Output of a DFT surrogate for materials that may not exist (not calculations).

SrNiO$_{2}$ (space group Cmcm), oxygen diffusing interstitially, ion charge: -2, path: the easiest by ML-HSE06 on a learned potential's paths -> activation barrier for hopping 1.40 eV
BaThInP$_{3}$ (space group Cmcm), barium diffusing interstitially, ion charge: 3, path: the easiest by ML-HSE06 on a learned potential's paths -> activation barrier for hopping 0.84 eV